Machine-learning estimates, not calculations

ML-r2SCAN+rVV10 predicts that Fm-3m Pd(100) on Fm-3m CdF2(111) (remark: this method failed a lab check: work of separation) has a work of separation of 0.8 J/m².
ML-r2SCAN+rVV10 predicts that a Co2Si (100)/TaRu (101) junction has a work of separation of 5 J/m².
ML-r2SCAN+rVV10 predicts that a NbB2 (0001)/tetragonal YSi2 (001) junction has a work of separation of 4.4 J/m².
ML-r2SCAN+rVV10 gives a BeSe (100)/Na4OI2 (001) junction a work of separation of 0.3 J/m².
ML-r2SCAN+rVV10 predicts that a ThN (100)/Ta5N6 (0001) junction has a work of separation of 2.2 J/m².
ML-r2SCAN+rVV10 gives a TmIn3 (110)/RbLaO2 (0001) junction (remark: this method failed a lab check: work of separation) a work of separation of 0.4 J/m².
ML-r2SCAN+rVV10 predicts that the Li (110)/HfSi2 (111) interface (remark: this method has passed no lab check, and failed one on pairs that react) has a work of separation of 2.1 J/m².
ML-r2SCAN+rVV10 predicts that an AuSn (0001)/LiTl (111) junction has a work of separation of 2.1 J/m².
ML-r2SCAN+rVV10 predicts that a MgO (100)/K3AuO (110) junction has a work of separation of 0.6 J/m².
ML-r2SCAN+rVV10 predicts that an Au (100)/W2B (001) junction has a work of separation of 4.2 J/m².
ML-r2SCAN+rVV10 gives a TaB2 (0001)/Nb3S4 (10-10) junction a work of separation of 2.5 J/m².
ML-r2SCAN+rVV10 gives a RbTmO2 (10-14)/WS2 (0001) junction a work of separation of 0.4 J/m².
ML-r2SCAN+rVV10 gives a VH2 (110)/zinc-blende BN (110) junction (remark: this method failed a lab check: work of separation) a work of separation of 1.7 J/m².
ML-r2SCAN+rVV10 gives the Mo (110)/Y2SiO5 (−111) interface (remark: this method failed a lab check: a work of adhesion's change between two substrates) a work of separation of 1.4 J/m².
ML-r2SCAN+rVV10 predicts that Pm-3m ThTe(100) on Cmcm YGe(001) has a work of separation of 2.3 J/m².
ML-r2SCAN+rVV10 gives a SrMg (100)/β-Co (111) junction a work of separation of 2.5 J/m².
ML-r2SCAN+rVV10 predicts that Cmcm TiSi2(010) on Fd-3m MgIn2S4(100) (remark: this method failed a lab check: work of separation) has a work of separation of 1.6 J/m².
ML-r2SCAN+rVV10 predicts that an AlInAs2 (100) [zincblende (110)]/BaZrO3 (110) junction has a work of separation of 1.7 J/m².
ML-r2SCAN+rVV10 predicts that a Rh (111)/KTaO3 (110) junction (remark: this method failed a lab check: work of separation) has a work of separation of 1.2 J/m².
ML-r2SCAN+rVV10 predicts that an YbSi2 (11-20)/Rh (111) junction has a work of separation of 4 J/m².
ML-r2SCAN+rVV10 predicts that a Pd (100)/Ni3S2 (10-11) junction has a work of separation of 2.8 J/m².
ML-r2SCAN+rVV10 predicts that the TiAl (101)/YB2 (10−11) interface (remark: this method has passed no lab check, and failed one on pairs that react) has a work of separation of 2.8 J/m².
ML-r2SCAN+rVV10 predicts that Fd-3m LaRh2(111) on Fm-3m Yb(100) has a work of separation of 2.1 J/m².
ML-r2SCAN+rVV10 predicts that a HgIn (01-12)/tetragonal YSi2 (101) junction has a work of separation of 1.5 J/m².